Surrogate-model predictions

{"formula": "4H-silicon carbide", "case": "iron–vacancy complex (Fe_i–Va_C)", "xc": "ML-HSE06", "binding energy Eb (positive if bound) for EF at the CBM [eV]": 2.72}
{"formula": "monoclinic hafnium oxide", "case": "carbon–calcium complex (C_i–Ca_Hf)", "xc": "ML-HSE06", "binding energy Eb (positive if bound) for EF at midgap [eV]": 2.73}
{"formula": "MgO", "sg": "Fm-3m", "case": "P on O's site next to interstitial H", "xc": "surrogate HSE06", "binding energy Eb (positive if bound) for (P_O-H_i)^{+1} from P_O^{0} + H_i^{+1} [eV]": 1.03}
{"formula": "monoclinic ordered Hf0.5Zr0.5O2", "sg": "Pc", "case": "tantalum–aluminum complex (Ta_Zr–Al_Zr), ordered arrangement of the alloy atoms", "xc": "estimated HSE06", "binding energy Eb (positive if bound) for neutral pair from neutral constituents [eV]": 4.02}
{"formula": "m-zirconia", "case": "cobalt–gallium complex (Co_i–Ga_Zr)", "xc": "ML-predicted HSE06", "binding energy Eb (positive if bound) for (Ga_Zr-Co_i)^{-2} from Ga_Zr^{-1} + Co_i^{-1} [eV]": 0.66}
{"formula": "germanium-I", "case": "iron–tin complex (Fe_i–Sn_Ge)", "xc": "surrogate HSE06", "binding energy Eb (positive if bound) for (Sn_Ge-Fe_i)^{0} from Sn_Ge^{0} + Fe_i^{0} [eV]": 0}
{"formula": "zinc blende gallium arsenide", "sg": "F-43m", "case": "interstitial tungsten (W_i) diffusion, 2+ charge state", "xc": "estimated HSE06", "migration barrier [eV]": 1.46}
{"formula": "rutile (titanium dioxide)", "case": "vacancy–zinc complex (Va_O–Zn_Ti)", "xc": "ML-HSE06", "binding energy Eb (positive if bound) for neutral pair from neutral constituents [eV]": 5.53}
{"formula": "Si3N4", "sg": "P63/m", "case": "B migration by the interstitial mechanism, β-phase, charge +3", "xc": "ML-r2SCAN", "migration barrier [eV]": 0.63}
{"formula": "diamond cubic silicon", "case": "manganese–phosphorus complex (Mn_i–P_Si)", "xc": "surrogate HSE06", "binding energy Eb (positive if bound) for neutral pair from neutral constituents [eV]": 0.38}
{"formula": "Sc2O3", "sg": "Ia-3", "case": "Sn migration by the interstitial mechanism, bixbyite, charge +2", "xc": "ML-estimated HSE06", "migration barrier [eV]": 1.65}
{"formula": "hexagonal boron nitride", "case": "scandium–germanium complex (Sc_B–Ge_B)", "xc": "surrogate HSE06", "remark": "shallow levels aren't counted", "E(+1/0) - E_VBM [eV]": 3.16}